Surrogate-model predictions for known or invented materials

Calculations on a-P0.9Y0.1O2.4 with ML-r²SCAN+rVV10 (remark: a learned potential made the glass) yield a tensile modulus of 56 GPa.
Calculations on amorphous Fe71Ti21Nb8 oxide with ML-r²SCAN+rVV10 (remark: a learned potential made the glass) yield a tensile modulus of 104 GPa.
With ML-r²SCAN+rVV10, we obtain for a-Hf0.62Ga0.24Si0.07W0.07O1.95 (remark: a learned potential made the glass) a tensile modulus of 118 GPa.
With ML-r²SCAN+rVV10, we obtain for a-Ge11S82Sb3Sn4 (remark: a learned potential made the glass) a tensile modulus of 12.6 GPa.
With ML-r²SCAN+rVV10, we obtain for amorphous Zr90Nb10 oxynitride with 17% N (remark: a learned potential made the glass) a tensile modulus of 143 GPa.
With ML-r²SCAN+rVV10, we obtain for a-H50N23Nb17Zr10 (2.170 g/cc) (remark: a learned potential made the glass) a tensile modulus of 139 GPa.
With ML-r²SCAN+rVV10, we obtain for a-Ge11Sb12Se57Te20 (remark: a learned potential made the glass) a tensile modulus of 16.7 GPa.
With ML-r2SCAN meta-GGA, we obtain for amorphous Ba0.6Mo0.4 alloy (remark: a learned potential made the glass; the modulus is about 15% above a fully relaxed glass's) a tensile modulus of 19.6 GPa.
With ML-r²SCAN+rVV10, we obtain for a-Ge8Pb64S17Sn11 (remark: a learned potential made the glass) a tensile modulus of 28.7 GPa.
With ML-r²SCAN+rVV10, we obtain for a-Si0.46Sr0.35Ba0.19OxNy (N/(N+O) = 0.48) (remark: a learned potential made the glass) a tensile modulus of 73 GPa.
Calculations on a-Ge0.46Bi0.28Zr0.26O1.86 with ML-r²SCAN+rVV10 (remark: a learned potential made the glass) yield a tensile modulus of 68 GPa.
With ML-r²SCAN+rVV10, we obtain for a-Bi35Ge29S36 (remark: a learned potential made the glass) a tensile modulus of 31.3 GPa.
With ML-r²SCAN+rVV10, we obtain for a-Si0.52La0.4Hf0.08O1.8 (remark: a learned potential made the glass) a tensile modulus of 78 GPa.
Calculations on amorphous Mo67Zn33 alloy with ML-r2SCAN meta-GGA (remark: a learned potential made the glass; the modulus is about 15% above a fully relaxed glass's) yield a tensile modulus of 149 GPa.
Calculations on amorphous Ge18Sb10Te57Se15 with ML-r²SCAN+rVV10 (remark: a learned potential made the glass) yield a tensile modulus of 19.2 GPa.
Calculations on a-Si0.8H0.13N0.07 (2.330 g/cc) with ML-r²SCAN+rVV10 (remark: a learned potential made the glass) yield a tensile modulus of 109 GPa.